At the ML-r2SCAN level, amorphous SiO2/HfO2 with an oxide layer of 75% Nd and 25% Ba (remark: a learned potential made the glass; this method failed a lab check; the HfO2 is largely crystalline) shows a V_t shift of -0.85 V.
According to ML-r2SCAN, the a-SiO2/a-HfO2 interface with Ta–Pa oxide interlayer (cation ratio 75:25) (remark: a learned potential made the glass; this method failed a lab check; the HfO2 is largely crystalline) has a V_t shift of -0.21 V.
According to ML-r2SCAN, the a-SiO2/a-HfO2 interface with Zr–Dy oxide interlayer (cation ratio 75:25) (remark: a learned potential made the glass; this method failed a lab check; the HfO2 is largely crystalline) has a V_t shift of -0.16 V.
At the ML-r2SCAN level, TiO_x-inserted amorphous SiO2/HfO2 (remark: a learned potential made the glass; this method failed a lab check; the HfO2 is largely crystalline) shows a V_t shift of -0.09 V.
According to ML-r2SCAN, the a-SiO2/a-HfO2 interface with B–Tl oxide interlayer (cation ratio 50:50) (remark: a learned potential made the glass; this method failed a lab check; the HfO2 is largely crystalline) has a V_t shift of -0.92 V.
At the ML-r2SCAN level, the a-SiO2/a-HfO2 interface with Eu–Sc oxide interlayer (cation ratio 50:50) (remark: a learned potential made the glass; this method failed a lab check; the HfO2 is largely crystalline) shows a V_t shift of -0.28 V.
According to ML-r2SCAN, amorphous SiO2/HfO2 with an oxide layer of 50% Ag and 50% Zr (remark: a learned potential made the glass; this method failed a lab check; the HfO2 is largely crystalline) has a V_t shift of -0.68 V.
At the ML-r2SCAN level, amorphous SiO2/HfO2 with an oxide layer of 50% Be and 50% W (remark: a learned potential made the glass; this method failed a lab check; the HfO2 is largely crystalline) shows a V_t shift of 0.01 V.
At the ML-r2SCAN level, amorphous SiO2/HfO2 with an oxide layer of 50% Gd and 50% Ca (remark: a learned potential made the glass; this method failed a lab check; the HfO2 is largely crystalline) shows a V_t shift of -0.70 V.
According to ML-r2SCAN, the a-SiO2/a-HfO2 interface with Zr–Li oxide interlayer (cation ratio 75:25) (remark: a learned potential made the glass; this method failed a lab check; the HfO2 is largely crystalline) has a V_t shift of -0.36 V.
According to ML-r2SCAN, a stack with Tb oxide between amorphous SiO2 and amorphous HfO2 at a coverage of 10.9×10¹⁴ cations/cm² (remark: a learned potential made the glass; this method failed a lab check; the HfO2 is largely crystalline) has a V_t shift of -0.41 V.
At the ML-r2SCAN level, amorphous SiO2/HfO2 with an oxide layer of 50% Na and 50% Nb (remark: a learned potential made the glass; this method failed a lab check; the HfO2 is largely crystalline) shows a V_t shift of -1.03 V.
At the ML-r2SCAN level, the a-SiO2/a-HfO2 interface with Ho–Ti oxide interlayer (cation ratio 75:25) (remark: a learned potential made the glass; this method failed a lab check; the HfO2 is largely crystalline) shows a V_t shift of -0.25 V.
According to ML-r2SCAN, the a-SiO2/a-HfO2 interface with Al–Sm oxide interlayer (cation ratio 50:50) (remark: a learned potential made the glass; this method failed a lab check; the HfO2 is largely crystalline) has a V_t shift of -0.25 V.
At the ML-r2SCAN level, the a-SiO2/a-HfO2 interface with Be–Rb oxide interlayer (cation ratio 75:25) (remark: a learned potential made the glass; this method failed a lab check; the HfO2 is largely crystalline) shows a V_t shift of -0.56 V.
At the ML-r2SCAN level, the a-SiO2/a-HfO2 interface with Lu–Ca oxide interlayer (cation ratio 75:25) (remark: a learned potential made the glass; this method failed a lab check; the HfO2 is largely crystalline) shows a V_t shift of -0.42 V.
According to ML-r2SCAN, the a-SiO2/a-HfO2 interface with Al–Ac oxide interlayer (cation ratio 75:25) (remark: a learned potential made the glass; this method failed a lab check; the HfO2 is largely crystalline) has a V_t shift of -0.14 V.
According to ML-r2SCAN, amorphous SiO2/HfO2 with an oxide layer of 50% Mg and 50% Sr, at 3.6×10¹⁴ cations/cm² (remark: a learned potential made the glass; this method failed a lab check; the HfO2 is largely crystalline) has a V_t shift of -0.82 V.
At the ML-r2SCAN level, the a-SiO2/a-HfO2 interface with Al–Te oxide interlayer (cation ratio 50:50) (remark: a learned potential made the glass; this method failed a lab check; the HfO2 is largely crystalline) shows a V_t shift of -0.37 V.
According to ML-r2SCAN, the a-SiO2/a-HfO2 interface with La–P oxide interlayer (cation ratio 75:25) (remark: a learned potential made the glass; this method failed a lab check; the HfO2 is largely crystalline) has a V_t shift of -0.56 V.
At the ML-r2SCAN level, the a-SiO2/a-HfO2 interface with La–Sn oxide interlayer (cation ratio 75:25) (remark: a learned potential made the glass; this method failed a lab check; the HfO2 is largely crystalline) shows a V_t shift of -0.53 V.
According to ML-r2SCAN, a stack with Be oxide between amorphous SiO2 and amorphous HfO2 at a coverage of 3.6×10¹⁴ cations/cm² (remark: a learned potential made the glass; this method failed a lab check; the HfO2 is largely crystalline) has a V_t shift of 0.05 V.
At the ML-r2SCAN level, amorphous SiO2/HfO2 with an oxide layer of 75% Zr and 25% Mg (remark: a learned potential made the glass; this method failed a lab check; the HfO2 is largely crystalline) shows a V_t shift of -0.14 V.
At the ML-r2SCAN level, a stack with Zr oxide between amorphous SiO2 and amorphous HfO2 at a coverage of 3.6×10¹⁴ cations/cm² (remark: a learned potential made the glass; this method failed a lab check; the HfO2 is largely crystalline) shows a V_t shift of -0.09 V.